Rough figures, taken from calculations and perturbed at random.

Approximate HSE06 metastable transition level ε(2+/+) measured down from the CBM for a complex of a Zn vacancy and a Ga-on-Zn antisite defect (VZn–GaZn) in InGaZnO4 (indium gallium zinc oxide) (P2/m, monoclinic, chemically ordered alloy) (remark: the host may rearrange around Ga_Zn–v_Zn(+2); a lower state of Ga_Zn–v_Zn(+2) may be missing): 2.10 eV.
The E_bind (neutral defects, isolated defects minus complex) obtained with approximate HSE06 for a complex of a Si vacancy and N incorporated on the C sublattice (VSi–NC) in 4H-SiC (P6_3mc, hexagonal) (remark: N_C–v_Si can rearrange into a lower defect; v_Si can rearrange into a lower defect) is 3.89 eV.
Applied to the In0.4375Al0.0625Ga0.5As/Al0.6875Ga0.3125As0.5625P0.4375 heterojunction (substrate: GaAs(001)), approximate HSE06+SOC gives the conduction band offset Ec(Al0.6875Ga0.3125As0.5625P0.4375) − Ec(In0.4375Al0.0625Ga0.5As) as 0.03 eV.
For the transition level ε(−/2−) measured from the VBM of Ca on Sn's site in rutile SnO2 (P42/mnm), approximate r2SCAN yields 0.2 eV.
The approximate HSE06 functional places the transition level ε(−/2−) measured down from the CBM for a complex of O incorporated on the N sublattice and C incorporated on the B sublattice (ON–CB) in h-BN (P6_3/mmc, hexagonal) at about 0.6 eV.
Density functional theory with approximate r2SCAN puts the unrelaxed interfacial separation energy per unit area for largely disordered Tc3Pb on amorphous Al2O3, with 4.5 O/nm² at the interface (remark: a learned potential made the glass) at 1.57 J/m^2.
Q: What is the approximate HSE06 E_bind (neutral defects, isolated defects minus complex) for a complex of a Zn vacancy and Al incorporated on the Zn sublattice (VZn–AlZn) in zinc-blende ZnS? A: 3.22 eV.
